{"formula": "Si4Pt7Rh7", "sg": "Amm2", "xc": "an ML model of the bands' velocities (r2SCAN, with PBEsol's spin-orbit correction)", "ħω_p (r²SCAN) [eV]": 3.22}
{"formula": "Zr2TaB6", "sg": "P6/mmm", "xc": "ML-r2SCAN meta-GGA", "ħω_p [eV]": 6.64}
{"formula": "Ba3YNb8", "sg": "No. 160", "xc": "ML-r2SCAN meta-GGA", "ħω_p [eV]": 3.17}
{"formula": "Dy4FeAl12", "sg": "P-62m", "xc": "ML-r2SCAN meta-GGA", "ħω_p [eV]": 2.66}
{"formula": "PmAuHg", "sg": "No. 189", "xc": "ML-r2SCAN meta-GGA", "ħω_p [eV]": 3.67}
{"formula": "Sr5As9", "sg": "No. 43", "xc": "ML-r2SCAN meta-GGA", "ħω_p [eV]": 1.32}
{"formula": "ScHf5Rh6", "sg": "No. 65", "xc": "ML-r2SCAN meta-GGA", "ħω_p [eV]": 5.58}
{"formula": "Tb3Cd4Sc4", "sg": "No. 71", "xc": "ML-r2SCAN meta-GGA", "ħω_p [eV]": 2.17}